crystal; symmetry; system; theory; result
Ca2In2O5; #46; (010)-oriented surface, from the bulk band edges; ML-DFT-HSE06; ionization potential 6.5 eV
Ni3CoF8; #21; -; ML-r2SCAN+U; mh 18 mₑ
SbIrZrO; #129; -; ML-DFT-r2SCAN; bulk modulus 137 GPa
ScRh deposited on AlGaAs2(110); -; -; ML-DFT-r2SCAN; areal energy density of the interface 0.5 J/m²